interface of InSb0.125P0.875 with Al0.3125In0.6875As, (001) orientation, at the in-plane lattice constant of InP / ML-HSE06+SOC (remark: this method failed a lab check) / ΔEv (InP0.875Sb0.125 relative to In0.6875Al0.3125As) 0.02 eV
interface of Ga0.25In0.75As with GaSb, (001) orientation, at the in-plane lattice constant of GaAs0.0625Sb0.9375 / ML-HSE06+SOC (remark: this method failed a lab check) / ΔEv (In0.75Ga0.25As relative to GaSb) -0.51 eV
In0.3125Ga0.6875N/Al0.3125Ga0.6875N on In0.0625Ga0.9375N(0001) / ML-HSE06+SOC (remark: this method failed a lab check) / ΔEv (In0.3125Ga0.6875N relative to Al0.3125Ga0.6875N) 0.51 eV
interface of In0.625Ga0.375As0.75Sb0.25 with Al0.8125In0.1875As, (001) orientation, at the in-plane lattice constant of GaSb / ML-HSE06+SOC (remark: this method failed a lab check) / ΔEv (In0.625Ga0.375As0.75Sb0.25 relative to In0.1875Al0.8125As) 0.39 eV
interface of In0.25Al0.4375Ga0.3125N with AlN, (0001) orientation, at the in-plane lattice constant of AlN / ML-HSE06+SOC (remark: this method failed a lab check) / ΔEv (In0.25Al0.4375Ga0.3125N relative to AlN) 0.86 eV
interface of ZnTe0.5S0.5 with CdSe0.75S0.25, (001) orientation, at the in-plane lattice constant of ZnSe0.8125Te0.1875 / ML-HSE06+SOC (remark: this method failed a lab check) / ΔEv (ZnS0.5Te0.5 relative to CdS0.25Se0.75) 0.40 eV
interface of AlAs with Ga0.8125In0.1875As, (001) orientation, at the in-plane lattice constant of InP / ML-HSE06+SOC (remark: this method failed a lab check) / ΔEv (AlAs relative to In0.1875Ga0.8125As) -0.52 eV
interface of In0.3125Al0.6875As0.3125P0.6875 with In0.6875Ga0.3125As0.875P0.125, (001) orientation, at the in-plane lattice constant of GaSb / ML-HSE06+SOC (remark: this method failed a lab check) / ΔEv (In0.3125Al0.6875As0.3125P0.6875 relative to In0.6875Ga0.3125As0.875P0.125) -0.29 eV
interface of Ge0.5Si0.5 with In0.125Al0.25Ga0.625As, (110) orientation, at the in-plane lattice constant of In0.125Al0.25Ga0.625As / ML-HSE06+SOC (remark: this method failed a lab check) / ΔEv (Si0.5Ge0.5 relative to In0.125Al0.25Ga0.625As) 0.41 eV
interface of Ga0.9375In0.0625N with Ga0.9375Al0.0625N, (0001) orientation, at the in-plane lattice constant of GaN / ML-HSE06+SOC (remark: this method failed a lab check) / ΔEv (In0.0625Ga0.9375N relative to Al0.0625Ga0.9375N) 0.13 eV
Cd0.9375Mg0.0625S0.1875Se0.6875Te0.125/AlSb on GaSb(110) / ML-HSE06+SOC (remark: this method failed a lab check) / ΔEv (Cd0.9375Mg0.0625S0.1875Se0.6875Te0.125 relative to AlSb) -1.18 eV
interface of Ga0.1875In0.8125As with InAs, (001) orientation, at the in-plane lattice constant of InP / ML-HSE06+SOC (remark: this method failed a lab check) / ΔEv (In0.8125Ga0.1875As relative to InAs) -0.05 eV
interface of AlSb0.125As0.875 with Cd0.125Zn0.875Se, (001) orientation, at the in-plane lattice constant of InP / ML-HSE06+SOC (remark: this method failed a lab check) / ΔEv (AlAs0.875Sb0.125 relative to Zn0.875Cd0.125Se) 0.61 eV
AlP0.6875Sb0.3125/In0.25Al0.75As0.875P0.125 on InP(001) / ML-HSE06+SOC (remark: this method failed a lab check) / ΔEv (AlP0.6875Sb0.3125 relative to In0.25Al0.75As0.875P0.125) 0.22 eV
interface of Ga0.1875In0.8125P with Ge0.90625Si0.09375, (001) orientation, at the in-plane lattice constant of GaAs / ML-HSE06+SOC (remark: this method failed a lab check) / ΔEv (In0.8125Ga0.1875P relative to Si0.09375Ge0.90625) -0.81 eV
CdS0.375Se0.625/In0.6875Al0.3125As on GaAs(001) / ML-HSE06+SOC (remark: this method failed a lab check) / ΔEv (CdS0.375Se0.625 relative to In0.6875Al0.3125As) -0.90 eV
Zn0.1875Cd0.8125Se/Al0.125In0.875As0.5625Sb0.4375 on InP(001) / ML-HSE06+SOC (remark: this method failed a lab check) / ΔEv (Zn0.1875Cd0.8125Se relative to Al0.125In0.875As0.5625Sb0.4375) -1.35 eV
interface of GaSb0.4375As0.5625 with AlSb0.3125As0.6875, (001) orientation, at the in-plane lattice constant of In0.625Al0.375As / ML-HSE06+SOC (remark: this method failed a lab check) / ΔEv (GaAs0.5625Sb0.4375 relative to AlAs0.6875Sb0.3125) 0.51 eV
CdS0.5Se0.5/GaSb on Al0.875Ga0.125Sb(001) / ML-HSE06+SOC (remark: this method failed a lab check) / ΔEv (CdS0.5Se0.5 relative to GaSb) -1.55 eV
Si0.46875Ge0.53125/Si0.625Ge0.375 on Si0.5Ge0.5(110) / ML-HSE06+SOC (remark: this method failed a lab check) / ΔEv (Si0.46875Ge0.53125 relative to Si0.625Ge0.375) 0.12 eV
interface of Al0.4375Ga0.5625As0.25Sb0.75 with CdTe0.3125Se0.6875, (001) orientation, at the in-plane lattice constant of In0.625Ga0.375As / ML-HSE06+SOC (remark: this method failed a lab check) / ΔEv (Al0.4375Ga0.5625As0.25Sb0.75 relative to CdSe0.6875Te0.3125) 0.75 eV
interface of GaP0.625As0.375 with GaAs, (001) orientation, at the in-plane lattice constant of GaP0.3125Sb0.6875 / ML-HSE06+SOC (remark: this method failed a lab check) / ΔEv (GaAs0.375P0.625 relative to GaAs) -0.11 eV
interface of Cd0.75Zn0.25Se with Mg0.875Cd0.125Se, (001) orientation, at the in-plane lattice constant of InP / ML-HSE06+SOC (remark: this method failed a lab check) / ΔEv (Zn0.25Cd0.75Se relative to Cd0.125Mg0.875Se) 0.73 eV
interface of In0.6875Al0.3125As0.125Sb0.875 with MgTe0.75Se0.25, (001) orientation, at the in-plane lattice constant of In0.875Al0.125Sb / ML-HSE06+SOC (remark: this method failed a lab check) / ΔEv (In0.6875Al0.3125As0.125Sb0.875 relative to MgSe0.25Te0.75) 1.33 eV
interface of Ga0.5In0.5As with In0.125Al0.125Ga0.75As, (001) orientation, at the in-plane lattice constant of GaAs / ML-HSE06+SOC (remark: this method failed a lab check) / ΔEv (In0.5Ga0.5As relative to In0.125Al0.125Ga0.75As) 0.19 eV
interface of Cd0.5Mg0.5Se0.75Te0.25 with Zn0.5625Cd0.1875Mg0.25Se, (110) orientation, at the in-plane lattice constant of MgS0.6875Se0.3125 / ML-HSE06+SOC (remark: this method failed a lab check) / ΔEv (Cd0.5Mg0.5Se0.75Te0.25 relative to Zn0.5625Cd0.1875Mg0.25Se) 0.50 eV
interface of Cd0.5Mg0.5S0.625Se0.375 with Hg0.3125Mg0.6875Se0.1875Te0.8125, (110) orientation, at the in-plane lattice constant of CdTe / ML-HSE06+SOC (remark: this method failed a lab check) / ΔEv (Cd0.5Mg0.5S0.625Se0.375 relative to Hg0.3125Mg0.6875Se0.1875Te0.8125) -0.67 eV
interface of AlSb0.375P0.625 with Zn0.4375Cd0.3125Mg0.25Se0.625Te0.375, (001) orientation, at the in-plane lattice constant of In0.625Ga0.375P / ML-HSE06+SOC (remark: this method failed a lab check) / ΔEv (AlP0.625Sb0.375 relative to Zn0.4375Cd0.3125Mg0.25Se0.625Te0.375) 0.35 eV
ZnTe/In0.0625Ga0.9375As0.6875Sb0.3125 on GaAs(001) / ML-HSE06+SOC (remark: this method failed a lab check) / ΔEv (ZnTe relative to In0.0625Ga0.9375As0.6875Sb0.3125) -0.16 eV
interface of GaSb0.5As0.5 with Si0.5Ge0.375Sn0.125, (110) orientation, at the in-plane lattice constant of Ge / ML-HSE06+SOC (remark: this method failed a lab check) / ΔEv (GaAs0.5Sb0.5 relative to Si0.5Ge0.375Sn0.125) 0.23 eV
interface of GaAs with Hg0.5Zn0.5S0.625Se0.375, (001) orientation, at the in-plane lattice constant of InAs / ML-HSE06+SOC (remark: this method failed a lab check) / ΔEv (GaAs relative to Hg0.5Zn0.5S0.625Se0.375) 0.73 eV
interface of GaAs with In0.6875Al0.3125As0.5Sb0.5, (001) orientation, at the in-plane lattice constant of GaAs / ML-HSE06+SOC (remark: this method failed a lab check) / ΔEv (GaAs relative to In0.6875Al0.3125As0.5Sb0.5) -0.75 eV